According to ML-r2SCAN meta-GGA, Sc7Ru3 [C2/m] has a P(EF) of 11 %.